- Al0.5In0.5As–AlP0.125As0.875 heterointerface, (001) orientation, at the in-plane lattice constant of InP: ML-HSE06 + SOC (remark: this method failed a lab check) conduction band step from the first layer to the second layer 0.02 eV
- CaMnMo2O6 (calcium manganese molybdenum oxide) (#146): ML-r2SCAN+U bulk modulus B 163 GPa
- Tl(0001)/Mo2C(101) interface: ML-r2SCAN+rVV10 (remark: this method failed a lab check) reversible work per unit area to separate the interface into two free surfaces 1.90 J m⁻²
- InGaSeTe2 (P-3m1): ML-HSE06+D3 predicted Eg 0.56 eV
- BaNiGe (barium nickel germanide) (#187): ML-r2SCAN plasma energy ħω_p 4.07 eV
- BeSi (beryllium silicide) (#62), neutral vacancy on the Si sublattice (VSi), Si-rich: ML-r2SCAN formation energy E_f 1.14 eV
- P6_3/mmc Zr(0001) on top of P-4m2 AlInP2(100) [zincblende (110)]: ML-r2SCAN+rVV10 (remark: this method failed a lab check) work per unit area to separate the interface into two free surfaces 2.75 J m⁻²
- Ca-Ag-Bi-Rh compound Ca3Ag11BiRh2 (#71): ML-r2SCAN+rVV10 predicted Eg 0.00 eV
- crystalline V3Ag–a-Al2O3 interface: ML-r2SCAN (remark: a learned potential made the glass; this method failed a lab check) effective work function (EWF) 3.89 eV
- Sr2SnS4 (strontium tin sulfide) (#40), N at the S position (NS), in the growth that favours it most: ML-r2SCAN+rVV10 with HSE06 band edges (remark: further charges may be stable) formation energy for EF in the middle of the band gap 3.27 eV
- Mn3Co3SiPtAu (P-3m1): ML-r2SCAN bulk modulus B 172 GPa
- amorphous Sb–Te–Se (12 at.% Sb, 64 at.% Te and 24 at.% Se): an ML model of a learned potential density (d) 5.64 g cm⁻³
- amorphous TiZnOx (Ti:Zn = 92:8): ML-r2SCAN+rVV10 (remark: a learned potential made the glass) mass per unit volume 4.04 g cm⁻³
- Na2ZnSiO4 (sodium zinc orthosilicate) (#7), (010) surface, from the bulk band edges: ML-r2SCAN+rVV10 ionisation energy 5.91 eV
- PbSbS2F (P-1): ML-r2SCAN+rVV10 conduction-band effective mass 0.42 m_e
- face-centered tetragonal indium, Mn in dilute solid solution: ML-r2SCAN heat of solution ΔH_sol from the pure element 0.41 eV